Approximate values from a learned model for materials that may not exist (not calculations)

Calculations on BaNd2S4 (Pnma) (temperature: 300) with ML-r2SCAN+rVV10 yield a mean lattice thermal conductivity with one isotope of each element at 300 K by the Boltzmann equation in r2SCAN of 2.41 W/(m K). With ML-HSE06, we obtain for interstitial O in DyOCl (P4/nmm) (remark: further charges may be stable; 4f levels left out) a transition level above valence band (0/-1) of 3.34 eV. With ML-r2SCAN, we obtain for Ga3InN4 (P-43m) a mean electron mass of 0.133 m_e. Calculations on BeZrN2 (P-1) with ML-r2SCANh yield an energy of formation of -1.48 eV/atom.